Estimates only: a machine-learned model predicted what each named method would give, and no value below is a calculation or measurement. Some random noise has been added.

ML-estimated r2SCAN predicts the interfacial dopant segregation energy for the Hf interstitial in the interfacial region of Ir/Si(001) (remark: an idealized interface) to be -3.71 eV.
With the ML-estimated r2SCAN functional, the interface segregation energy (referenced to the dopant inside the semiconductor, negative if the best interface site attracts it) for the N-on-Ge substitution where Ag meets Ge(001) (remark: an idealized interface) works out to about -0.7 eV.
[ML-estimated r2SCAN] The bulk-to-interface transfer energy (dopant energy at the best interface site minus that in the semiconductor) for an interface between NiGe (MnP type) and Si(110) containing substitutional Sn on the Si site (remark: an idealized interface) is 0.02 eV.
In ML-estimated r2SCAN, the interface segregation energy (referenced to the dopant inside the semiconductor, negative if the best interface site attracts it) associated with In on the Si sublattice placed at the Y-on-Si(111) interface (remark: an idealized interface) is about -2.19 eV.
Within the ML-estimated r2SCAN approximation, the segregation energy (best interface site versus semiconductor bulk, negative values favour pile-up) for one Pt atom in an interstitial position sitting between the alpha-FeSi2 film and the SiGe(001) surface (remark: an idealized interface) takes the value about -2.1 eV.
The ML-estimated r2SCAN number for the segregation energy (final minus initial energy as the dopant leaves the semiconductor interior for the best interface site) of substitutional Al at the plane of contact between VRh and Si(001) (remark: an idealized interface) is -2.0 eV.
Within ML-estimated r2SCAN, the segregation energy (energy change on moving the dopant from inside the semiconductor to its most stable interface site) for the Er (hcp)/Si(110) interface with one Se atom in place of a host Si atom (remark: an idealized interface) comes to -2.09 eV.
With ML-estimated r2SCAN, the minimum segregation energy (interface minus semiconductor interior, at the most favourable site) for the B_Si substitutional defect at the junction of Eu and Si(001) (remark: an idealized interface) is -1.43 eV.
Modelling one Pd atom in an interstitial position at the buried interface of Tl (hcp)-covered Ge(001) (remark: an idealized interface) with ML-estimated r2SCAN, one finds that the segregation energy per dopant atom is -1.4 eV.
Entry for substitutional Bi on the Si site at the interface between Os and Si(110) (remark: an idealized interface): ML-estimated r2SCAN best-site segregation energy = -0.5 eV.
What does ML-estimated r2SCAN give for the segregation energy (dopant energy at the best interface site minus that inside the semiconductor) of an interface between Hf5Ge3 and SiGe(110) containing Mn at an interstitial site (remark: an idealized interface)? -1.9 eV.
At the ML-estimated r2SCAN level, the segregation energy for a single Pd interstitial at the buried interface of Ni2B (relaxed from COD 1511265)-covered Si(001) (remark: an idealized interface) is about -1.5 eV.
What does ML-estimated r2SCAN give for the segregation energy (dopant energy at the best interface site minus that inside the semiconductor) of a single Al atom replacing Si where amorphous Ta0.8Zr0.2O2.4 meets SiGe3(001) (remark: an idealized interface; a learned potential made the glass)? about -0.7 eV.
If you need the segregation energy (minimum dopant energy over interface sites minus its energy within the semiconductor) for interstitial Hf at the buried interface of Ga-covered Si(001) (remark: an idealized interface), ML-estimated r2SCAN gives -2.66 eV.
For Pt at an interstitial site where Cu meets Si(111) (remark: an idealized interface), the interface segregation energy (lowest-energy interface site minus semiconductor bulk site) expected from ML-estimated r2SCAN is -1.4 eV.
